{"formula": "GaSb/Al0.25Ga0.75As0.8125Sb0.1875 heterostructure, pseudomorphic on GaAs(001)", "xc": "ML-HSE06 with spin–orbit coupling", "remark": "this method failed a lab check", "electron barrier from the first layer into the second [eV]": 0.03}
{"formula": "ZnSe/GaAs1−xSbx (x = 0.25) heterostructure, pseudomorphic on GaAs(001)", "xc": "ML-HSE06 with spin–orbit coupling", "remark": "this method failed a lab check", "electron barrier from the first layer into the second [eV]": -0.07}
{"formula": "AlP1−xSbx (x = 0.6875)/InAs heterostructure, pseudomorphic on InAs(110)", "xc": "ML-HSE06 with spin–orbit coupling", "remark": "this method failed a lab check", "electron barrier from the first layer into the second [eV]": -1.09}
{"formula": "In0.125Ga0.875Sb/InAs0.5P0.5 on InAs(001)", "xc": "ML-HSE06 with spin–orbit coupling", "remark": "this method failed a lab check", "electron barrier from the first layer into the second [eV]": -0.59}
{"formula": "In0.5Al0.5As0.8125P0.1875/In0.1875Al0.8125As0.5P0.5 heterostructure, pseudomorphic on InP(001)", "xc": "ML-HSE06 with spin–orbit coupling", "remark": "this method failed a lab check", "electron barrier from the first layer into the second [eV]": -0.05}
{"formula": "ZnSe/In0.3125Ga0.6875As0.1875P0.8125 heterostructure, pseudomorphic on InP(001)", "xc": "ML-HSE06 with spin–orbit coupling", "remark": "this method failed a lab check", "electron barrier from the first layer into the second [eV]": -0.11}
{"formula": "InxGa1−xAs (x = 0.25)/In0.4375Ga0.5625As0.375Sb0.625 heterostructure, pseudomorphic on Al0.9375Ga0.0625P(110)", "xc": "ML-HSE06 with spin–orbit coupling", "remark": "this method failed a lab check", "electron barrier from the first layer into the second [eV]": -0.26}
{"formula": "InxGa1−xAs (x = 0.4375)/In0.3125Ga0.6875As0.6875P0.3125 heterostructure, pseudomorphic on GaP0.9375Sb0.0625(001)", "xc": "ML-HSE06 with spin–orbit coupling", "remark": "this method failed a lab check", "electron barrier from the first layer into the second [eV]": 0.24}
{"formula": "In0.375Al0.0625Ga0.5625As0.125Sb0.875/In0.4375Al0.5625As0.75P0.25 on AlAs0.25Sb0.75(001)", "xc": "ML-HSE06 with spin–orbit coupling", "remark": "this method failed a lab check", "electron barrier from the first layer into the second [eV]": 0.03}
{"formula": "Al0.5Ga0.5P/In0.375Al0.625N on Al0.5Ga0.5N(0001)", "xc": "ML-HSE06 with spin–orbit coupling", "remark": "this method failed a lab check", "electron barrier from the first layer into the second [eV]": -0.38}
{"formula": "In0.125Al0.3125Ga0.5625N/AlxGa1−xN (x = 0.25) heterostructure, pseudomorphic on GaN(0001)", "xc": "ML-HSE06 with spin–orbit coupling", "remark": "this method failed a lab check", "electron barrier from the first layer into the second [eV]": 0.30}
{"formula": "AlxGa1−xAs (x = 0.5)/InP heterostructure, pseudomorphic on GaAs(110)", "xc": "ML-HSE06 with spin–orbit coupling", "remark": "this method failed a lab check", "electron barrier from the first layer into the second [eV]": -0.50}